A fitted model's guesses for real and hypothetical materials

triclinic Na2Mg2TeO6 [P1] by ML-r2SCAN shifted to the HSE06 gap → threshold energy for direct absorption of 1 per micrometer 5.3 eV
orthorhombic CaPbO2 [Ima2] by ML-r2SCAN shifted to the HSE06 gap → threshold energy for direct absorption of 1 per micrometer 3.0 eV
orthorhombic CeB2O4F [Pbca] by ML-r2SCAN+U shifted to the HSE06 gap → threshold energy for direct absorption of 1 per micrometer 6.3 eV
monoclinic YSb3Te6 [P21/m] by ML-r2SCAN+rVV10 shifted to the HSE06 gap → threshold energy for direct absorption of 1 per micrometer 0.9 eV
CaAu2F8 [I-4] by ML-r2SCAN shifted to the HSE06 gap → threshold energy for direct absorption of 1 per micrometer 4.8 eV
monoclinic BaSr2Hf3O9 [C2/m] by ML-r2SCAN shifted to the HSE06 gap → threshold energy for direct absorption of 1 per micrometer 5.7 eV
orthorhombic BaGeO2 [Pmc21] by ML-r2SCAN+rVV10 shifted to the HSE06 gap → threshold energy for direct absorption of 1 per micrometer 2.5 eV
triclinic C18H10Cl2B4O4 [P-1] by ML-r2SCAN+rVV10 shifted to the HSE06 gap → threshold energy for direct absorption of 1 per micrometer 3.7 eV
orthorhombic CaMg2Ge2O7 [Imm2] by ML-r2SCAN shifted to the HSE06 gap → threshold energy for direct absorption of 1 per micrometer 5.1 eV
monoclinic Si2H6S2 [P21/c] by ML-r2SCAN+rVV10 shifted to the HSE06 gap → threshold energy for direct absorption of 1 per micrometer 5.4 eV
monoclinic Na2LaPuO6 [P21/c] by ML-r2SCAN shifted to the HSE06 gap → threshold energy for direct absorption of 1 per micrometer 3.4 eV
C13H9INa2N4 [P-1] by ML-r2SCAN+rVV10 shifted to the HSE06 gap → threshold energy for direct absorption of 1 per micrometer 3.5 eV